Provenance: each value below was estimated by a machine-learned model emulating the named method, and none was calculated or measured. Some random noise has been added.

Checked the ML-estimated DFT-HSE06 E_bind (neutral defects, energy cost of separating the pair) for a cobalt interstitial complexed with a sodium interstitial in zincblende SiGe (compositionally ordered alloy) and got 1.4 eV.
Property: binding energy (positive if they attract) (between neutral defects); system: a Li_Ge-Sb_Ge pair in Ge (germanium); ML-estimated DFT-HSE06 value: 1.6 eV.
Based on ML-estimated DFT-HSE06, the attachment energy (one extra neutral interstitial joining a neutral cluster, positive if bound) for a single silver interstitial added to the NV complex in diamond-cubic Ge (Fd-3m) is estimated at 3.7 eV.
The ML-estimated DFT-HSE06 value of the neutral-interstitial binding energy for diamond-cubic Ge (Fd-3m) containing the Nb_i defect attached to a monovacancy with three Bi substituted in its first shell is 1.65 eV.
Our ML-estimated DFT-HSE06 estimate of the binding energy (positive if they attract) (between neutral defects) for Cu at the Si position paired with Li at the Ge position (Cu_Si–Li_Ge) in zinc-blende Si0.5Ge0.5 (an ordered alloy) is 1.3 eV.
Within the ML-estimated DFT-HSE06 approximation, the association energy (positive means attraction) for neutral pair from neutral constituents for the Nb–Hf complex (Nb_i–Hf_i) in diamond-cubic Ge takes the value about 1.5 eV.
For Hf on Si's site next to Mo on Si's site in diamond cubic Si (Fd-3m), the pair binding energy (isolated defects minus complex) for neutral defects expected from ML-estimated DFT-HSE06 is 2.10 eV.
